These calculated values have been blurred a little, so none is exact.

As for Mg in place of Al or Ga at the interface of Al0.5Ga0.5As on GaAs(001) (1.56×10¹⁴ per cm²), the ΔE_seg (Al0.5Ga0.5As bulk → interface) with approximate DFT (r2SCAN) comes out at about 0.0 eV.
Approximate DFT (r2SCAN) predicts the dopant segregation energy (interface minus Ge bulk) for Te in place of Ge or Si at the interface of Si0.5Ge0.5 on Ge(001) (1.55×10¹⁴ per cm²) (remark: the alloy is an ordered stand-in) to be about -0.2 eV.
The ΔE_seg (InP bulk → interface) obtained with approximate hybrid DFT (HSE06) for Mn in place of Ga or In at the interface of In0.5Ga0.5As on InP(001) (1.43×10¹⁴ per cm²) is about -0.09 eV.
Evaluating the ΔE_seg (InP bulk → interface) for C in place of As or P at the interface of In0.5Al0.5As on InP(001) (1.43×10¹⁴ per cm²) with approximate DFT (r2SCAN) gives -0.3 eV.
Estimated dopant segregation energy (interface minus Si bulk) for a substitutional C impurity (Ge or Si site) at the Si0.5Ge0.5-on-Si(110) interface (1.19×10¹⁴/cm²) (remark: the alloy is an ordered stand-in) (approximate DFT (r2SCAN)): -0.08 eV.
We report the approximate DFT (r2SCAN) ΔE_seg (GaAs bulk → interface) for S in place of As or P at the interface of In0.5Ga0.5P on GaAs(001) (0.78×10¹⁴ per cm²) as about -0.11 eV.
If approximate hybrid DFT (HSE06) is used for carbon replacing germanium or silicon at the interface between the Ge layer and the Si0.25Ge0.75(001) substrate (1.59×10¹⁴/cm²) (remark: the alloy is an ordered stand-in), the resulting dopant segregation energy (interface minus Ge bulk) is -0.14 eV.
System: the In0.5Al0.5As/In0.5Ga0.5As(001) heterostructure with an interfacial As atom replaced by C (0.72×10¹⁴/cm²); functional: approximate DFT (r2SCAN); ΔE_seg (In0.5Ga0.5As bulk → interface): about -0.3 eV.
The dopant segregation energy (interface minus Ge bulk) for C in place of Ge at the interface of GaAs on Ge(110) (0.73×10¹⁴ per cm²), according to approximate DFT (r2SCAN), is -0.21 eV.
Using approximate hybrid DFT (HSE06), we find that the dopant segregation energy (interface minus Si bulk) for a substitutional Sb impurity (Ge or Si site) at the Si0.75Ge0.25-on-Si(001) interface (1.69×10¹⁴/cm²) (remark: the alloy is an ordered stand-in) is -0.06 eV.
Entry for F as an interstitial at the interface of In0.5Al0.5As on In0.5Ga0.5As(001) (0.72×10¹⁴ per cm²): approximate DFT (r2SCAN) ΔE_seg (In0.5Al0.5As bulk → interface) = about 0.0 eV.
For B in place of Ge or Si at the interface of Ge on Si(110) (0.8×10¹⁴ per cm²), we find the approximate DFT (r2SCAN) dopant segregation energy (interface minus Si bulk) to be -0.3 eV.
This section concerns Bi in place of Ge or Si at the interface of Ge on Si(110) (0.8×10¹⁴ per cm²), whose dopant segregation energy (interface minus Ge bulk) in approximate DFT (r2SCAN) is about -0.07 eV.
Density functional theory with approximate DFT (r2SCAN) puts the ΔE_seg (Si0.5Ge0.5 bulk → interface) for a substitutional Te impurity (Ge or Si site) at the Si0.5Ge0.5-on-Si(001) interface (0.84×10¹⁴/cm²) (remark: the alloy is an ordered stand-in) at about -0.16 eV.
In this work, the ΔE_seg (GaAs bulk → interface) for Mg substituting for Ga or In at the In0.5Ga0.5P/GaAs(001) interface (0.78×10¹⁴/cm²) at the approximate DFT (r2SCAN) level is -0.14 eV.
System: interstitial Cu at the GaAs/Ge(110) interface (1.46×10¹⁴/cm²) (remark: another sort of site lies lower); functional: approximate hybrid DFT (HSE06); dopant segregation energy (interface minus Ge bulk): about -0.02 eV.
